Machine-learning estimates for materials that may not exist (not simulated directly).

InSBr bilayer | ML-r2SCAN+rVV10 (remark: this method failed a lab check) | work of separation: 0.204 J/m2